orthorhombic Co-Pt-Ga-Al compound CoPtGaAl [No. 47] / ML-r²SCAN / shear modulus μ 75 GPa
monoclinic Ti-Co-Rh compound Ti₃Co₂Rh₂ [No. 12] / ML-r²SCAN / shear modulus μ 67 GPa
tetragonal Mg-Ir-Al compound MgIr₂Al [No. 129] / ML-r²SCAN / shear modulus μ 106 GPa
orthorhombic titanium vanadium oxide (TiVO₄) [No. 51] / ML-r²SCAN / shear modulus μ 80 GPa
Mg5Sb [Cmmm] / ML-r²SCAN / shear modulus μ 18 GPa
rhombohedral sodium holmium arsenide (Na₃HoAs₂) [No. 166] / ML-r²SCAN / shear modulus μ 25 GPa
orthorhombic Ca₇Na₃AsI₁₄ [No. 74] / ML-r2SCAN+rVV10 / shear modulus μ 10 GPa
monoclinic manganese zinc nitride (Mn₃ZnN) [No. 11] / ML-r²SCAN / shear modulus μ 69 GPa
orthorhombic strontium yttrium germanide (Sr₅Y₅Ge₆) [No. 38] / ML-r²SCAN / shear modulus μ 35 GPa
tetragonal Tm-Ru-Sn compound Tm₂Ru₂Sn [No. 127] / ML-r²SCAN / shear modulus μ 40 GPa
orthorhombic Ba-Ga-Sn compound Ba₃Ga₄Sn₄ [No. 71] / ML-r²SCAN / shear modulus μ 22 GPa
La5S6IBr2 [Pnma] / ML-r2SCAN+rVV10 / shear modulus μ 25 GPa